Estimated by a model fitted to DFT

Q: What does ML-predicted HSE06 give for F on O's site next to interstitial Cu in baddeleyite-type HfO2?
A: The pair binding energy for a Fermi level at mid-gap is -0.09 eV.

Q: What does estimated HSE06 give for Hf on Al's site next to Sn on Al's site in alpha-Al2O3?
A: The binding energy (positive if they attract) (Fermi level at mid-gap) is -0.41 eV.

Q: What does surrogate HSE06 give for the first-neighbour pair formed by In occupying one Si site and one Mn atom in an interstitial position in silicon?
A: The energy released by the reaction In_Si(-1) + Mn_i(+1) → In_Si–Mn_i(0) is 0.71 eV.

Task: estimate the surrogate HSE06 result for a nearest-neighbor pair of a C interstitial and Ca substituting for In in bixbyite In2O3.
Answer: pair binding energy at total charge +1 1.36 eV

Task: estimate the ML-HSE06 result for the In-on-Zr substitution as a nearest neighbour of a single P atom replacing O in Hf0.5Zr0.5O2 in hafnia's polar orthorhombic form, with Hf and Zr in alternate (001) planes.
Answer: defect-pair binding energy for In_Zr(-1) + P_O(+7) → In_Zr–P_O(+6) 1.74 eV

Q: What does ML-predicted HSE06 give for a single Li atom replacing Zn directly beside Y occupying one Zn site in B4 ZnO?
A: The neutral complex dissociation energy is 3.01 eV.

Task: estimate the estimated HSE06 result for a K_i interstitial beside a Sc_Ga substitution in zinc-blende GaP (F-43m).
Answer: pair binding energy at total charge +1 0.15 eV

Q: What does ML-HSE06 give for tantalum in place of one germanium atom beside platinum substituting for silicon in zinc-blende SiGe (an ordered alloy)?
A: The binding energy for Pt_Si(-1) + Ta_Ge(+1) → Pt_Si–Ta_Ge(0) is 0.8 eV.

Task: estimate the ML-predicted HSE06 result for a Be_Si substitution paired with a N_i interstitial in 4H-SiC.
Answer: binding energy evaluated at mid-gap 1.96 eV

Task: estimate the ML-predicted HSE06 result for a Co atom at an interstitial site paired with a Cu atom at an interstitial site in 2H-WSe2.
Answer: pair binding energy at total charge 0 0.4 eV

Task: estimate the estimated HSE06 result for beryllium replacing an indium atom next to silicon substituting for oxygen in crystalline InGaZnO4, with Ga and Zn ordered in rows.
Answer: neutral binding energy 2.75 eV

Q: What does estimated HSE06 give for a nearest-neighbor pair of a S_N substitution and Hf substituting for Si in β-Si3N4 (P63/m)?
A: The stabilization energy of the pair in Hf_Si(-2) + S_N(-1) → Hf_Si–S_N(-3) is 0.38 eV.

Q: What does surrogate HSE06 give for a vacancy on the Ge sublattice and a single Te atom replacing Ge side by side in diamond-cubic Ge (Fd-3m)?
A: The binding energy with the Fermi level at mid-gap is 2.21 eV.

Q: What does surrogate HSE06 give for Ag occupying one Ga site in the first coordination shell of Na at an interstitial site in wurtzite GaN (P63mc)?
A: The binding energy (positive if they attract) (Ag_Ga(0) + Na_i(+1) → Ag_Ga–Na_i(+1)) is 0.36 eV.

Q: What does ML-predicted HSE06 give for the first-neighbour pair formed by Si substituting for Sn and the Sb-on-Sn substitution in rutile SnO2 (P42/mnm)?
A: The binding energy evaluated at the conduction band's bottom is 0.11 eV.

Task: estimate the estimated HSE06 result for the 1NN complex of the Ca_Cu substitutional defect with Mo occupying one Cu site in cuprite Cu2O.
Answer: binding energy (positive if they attract) (Fermi level at mid-gap) -0.28 eV